According to ML-r2SCAN, amorphous Pb69Sr31 oxide (remark: a learned potential made the glass) has an ε_s of 16.0.
According to ML-r2SCAN+rVV10, ClHg3ITe2 (space group C2/m) has an enthalpy of formation of -0.38 eV atom⁻¹.
According to ML-r2SCAN+rVV10, C2/m HgCdO2(100) on Pnma SrGd2O4(001) (remark: this method failed a lab check) has an ideal work of separation of 1.03 J/m2.
According to ML-r2SCAN+rVV10, 67SnO2-33HfO2 glass (mol%) (remark: a learned potential made the glass) has a Young's modulus of elasticity of 134 GPa.
At the ML-r2SCAN level, the (11-20) surface of Nb3V8Ru (space group R3m) shows an E_surf of 2.91 J/m2.
At the ML-r2SCAN level, CoIr3KSn4Zr3 (space group Cm) shows a shear modulus G of 38.8 GPa.
At the ML-r2SCAN+rVV10 level, Cs2RbRhBr6 (space group P-3m1) shows a conduction-band effective mass of 1.50 m_e.
According to ML-r2SCAN+rVV10, Hf (10-10) grown on CuSe2 (010) (remark: this method failed a lab check) has an ideal work of separation of 4.39 J/m2.